Machine-learning estimates, not calculations

- Sc(0001) on HfGeO4(001) (scheelite structure): surrogate r2SCAN+rVV10 (remark: this method failed a lab check: a work of adhesion's change between two substrates) interfacial cleavage energy 4 J/m2
- Gd2BiO2(101)/Pd4S(100) interface: surrogate r2SCAN+rVV10 work of separation (WoS) 2.01 J/m2
- ZnTe(110)/RuP2(101) interface: surrogate r2SCAN+rVV10 work of separation (WoS) 0.95 J/m2
- YB2(10-10)/tetragonal PbTiO3(100) interface: surrogate r2SCAN+rVV10 (remark: this method failed a lab check: work of separation) work of separation (WoS) 3.07 J/m2
- hexagonal La(0001)/Al5C3N(0001) interface: surrogate r2SCAN+rVV10 (remark: this method failed a lab check: work of separation) work of separation (WoS) 1.3 J/m2
- HfMo2(110)/Nb(110) interface: surrogate r2SCAN+rVV10 work of separation (WoS) 4.48 J/m2
- Pd5B2(100)/ZrSi(111) interface: surrogate r2SCAN+rVV10 work of separation (WoS) 3.33 J/m2
- bcc W(110)/Bi(01-15) interface: surrogate r2SCAN+rVV10 work of separation (WoS) 2.35 J/m2
- Ce(111) on TaN(10−10) (tungsten carbide structure): surrogate r2SCAN+rVV10 (remark: this method has passed no lab check, and failed one on pairs that react) interfacial cleavage energy 3.14 J/m2
- R-3 La4Ti3O12(0001) on P-3m1 Ba5Nb4O15(0001): surrogate r2SCAN+rVV10 work of separation (WoS) 1.62 J/m2
- Co(0001)/WSi2(101) (molybdenum disilicide structure): surrogate r2SCAN+rVV10 (remark: this method has passed no lab check, and failed one on pairs that react) interfacial cleavage energy 4.21 J/m2
- Pnnm CrB4(101) on Pnma ZrGe(110): surrogate r2SCAN+rVV10 work of separation (WoS) 2.45 J/m2
- PtCoO2(01-12)/KZnF3(110) interface: surrogate r2SCAN+rVV10 (remark: this method failed a lab check: work of separation) work of separation (WoS) 0.75 J/m2
- Li(110)/Al-terminated Ti3AlC2(0001) (312 MAX structure): surrogate r2SCAN+rVV10 (remark: this method has passed no lab check, and failed one on pairs that react) interfacial cleavage energy 1.73 J/m2
- bcc W(100)/TaON(100) interface: surrogate r2SCAN+rVV10 (remark: this method failed a lab check: work of separation) work of separation (WoS) 2.89 J/m2
- Pnma LaGaO3(100) on F-43m BeTe(100): surrogate r2SCAN+rVV10 work of separation (WoS) 1.51 J/m2
- RuAl(110) on GeO2(100) (rutile structure): surrogate r2SCAN+rVV10 (remark: this method failed a lab check: a work of adhesion's change between two substrates) interfacial cleavage energy 1.86 J/m2
- MnIr(101)/Y2Si2O7(010) interface: surrogate r2SCAN+rVV10 (remark: this method failed a lab check: work of separation) work of separation (WoS) 1.13 J/m2
- Nb6C5(11-1)/Ta(110) interface: surrogate r2SCAN+rVV10 work of separation (WoS) 4.45 J/m2
- Zr5Si3(0001)/HfTe2(0001) interface: surrogate r2SCAN+rVV10 work of separation (WoS) 1.56 J/m2
- R-3m CdCN2(01-12) on Fddd Sc2S3(001): surrogate r2SCAN+rVV10 work of separation (WoS) 1.3 J/m2
- P4/nmm LaOBr(001) on I-42d CuGaTe2(110): surrogate r2SCAN+rVV10 work of separation (WoS) 0.21 J/m2
- Ta4AlC3(0001)/monoclinic MoO2(10-1) interface: surrogate r2SCAN+rVV10 work of separation (WoS) 3.76 J/m2
- ZrNi3(0001)/YAlO3(110) interface: surrogate r2SCAN+rVV10 (remark: this method failed a lab check: work of separation) work of separation (WoS) 1.96 J/m2
- Tl(0001)/IrSi(011) (MnP structure): surrogate r2SCAN+rVV10 (remark: this method has passed no lab check, and failed one on pairs that react) interfacial cleavage energy 1.47 J/m2
- FeAl3Si2(110)/TiSb2(112) interface: surrogate r2SCAN+rVV10 work of separation (WoS) 1.66 J/m2
- P63/m Ti3Se4(10-10) on P4/nmm NdOCl(001): surrogate r2SCAN+rVV10 (remark: this method failed a lab check: work of separation) work of separation (WoS) 0.53 J/m2
- NbAs(001)/BaS3(100) interface: surrogate r2SCAN+rVV10 (remark: this method failed a lab check: work of separation) work of separation (WoS) 3.14 J/m2
- Pm-3m PdCu3(100) on Cmcm Pd3Te2(010): surrogate r2SCAN+rVV10 work of separation (WoS) 2.53 J/m2
- P6/mmm TiB2(10-12) on Fm-3m ScSe(100): surrogate r2SCAN+rVV10 work of separation (WoS) 2.05 J/m2
- Ni(111)/InP(111)A interface: surrogate r2SCAN+rVV10 (remark: this method failed a lab check: work of separation) work of separation (WoS) 2.61 J/m2
- V(111)/DyH2(111) interface: surrogate r2SCAN+rVV10 work of separation (WoS) 2.52 J/m2